Properties predicted by machine learning (not first-principles results).

[ML-r2SCAN meta-GGA] (10-14) rhombohedral AgPt2S3 surface [R-3m, rhombohedral]: r²SCAN adsorption energy of OH = 0.3 eV
[ML-r2SCAN meta-GGA] monoclinic ZrTi2SbO8 [C2, monoclinic]: high-frequency dielectric constant = 6.0